Machine-learning estimates, not calculations

Formula, System, Method, Remark, (+/3+) defect level above the top of the valence band [eV]
θ-alumina, defect pair of Li in an interstitial position and a P-on-Al substitution (Li_i–P_Al), ML-predicted HSE06 hybrid DFT, shallow levels aren't counted, 3.67